# Estimates from a network trained on simulations for known or invented materials (not simulated directly)

ML-HSE06 + spin-orbit coupling run on junction between ZnSTe (Te content 50%) and Hg0.3125Zn0.6875S0.9375Se0.0625, strained to ZnSe (001) (remark: this method failed a lab check) finished: conduction band offset Ec(Hg0.3125Zn0.6875S0.9375Se0.0625) − Ec(ZnS0.5Te0.5) = -1.01 eV